# Surrogate-model predictions

We ran ML-r²SCAN+rVV10 on amorphous Ta87Ba13 oxide (remark: a learned potential made the glass) and found that its formation energy is -3.1 eV/atom. We ran ML-r²SCAN+rVV10 on amorphous Se₀.₉₃Ga₀.₀₇ (remark: a learned potential made the glass) and found that its formation energy is 0.0 eV/atom. When amorphous C58H42 at 2.759 g/cm³ is calculated with ML-r²SCAN+rVV10 (remark: a learned potential made the glass), the formation energy is 0.3 eV/atom. We ran ML-r²SCAN+rVV10 on amorphous La₀.₅₂Nb₀.₂₆Si₀.₁₅Al₀.₀₇O₁.₈₃ (remark: a learned potential made the glass) and found that its formation energy is -3.4 eV/atom. When amorphous Si₀.₆P₀.₂₄La₀.₁₆O₂.₀₄ is calculated with ML-r²SCAN+rVV10 (remark: a learned potential made the glass), the formation energy is -3.0 eV/atom. When amorphous Ga39Zn12Se35Te14 is calculated with ML-r²SCAN+rVV10 (remark: a learned potential made the glass), the formation energy is -0.5 eV/atom. When amorphous Ti₀.₄₅Ta₀.₃₆Si₀.₁₉O₂.₁₈ is calculated with ML-r²SCAN+rVV10 (remark: a learned potential made the glass), the formation energy is -3.1 eV/atom. When amorphous Ta₀.₇₃Mg₀.₂Al₀.₀₇O₂.₁₃ is calculated with ML-r²SCAN+rVV10 (remark: a learned potential made the glass), the formation energy is -3.0 eV/atom. We ran ML-r²SCAN+rVV10 on amorphous Sb32As41Te27 (remark: a learned potential made the glass) and found that its formation energy is 0.1 eV/atom. We ran ML-r²SCAN on Nb₀.₈₇B₀.₀₉Si₀.₀₄ glass (remark: a learned potential made the glass) and found that its formation energy is 0.0 eV/atom. When amorphous Nb₀.₄₃W₀.₂₂Fe₀.₁₈N₀.₁₇ (1.978 g/cm3) is calculated with ML-r²SCAN+rVV10 (remark: a learned potential made the glass), the formation energy is -0.1 eV/atom. When amorphous Ta₀.₆₇Hf₀.₁₈Sr₀.₁₃Sc₀.₀₂O₂.₁₉ is calculated with ML-r²SCAN+rVV10 (remark: a learned potential made the glass), the formation energy is -3.2 eV/atom.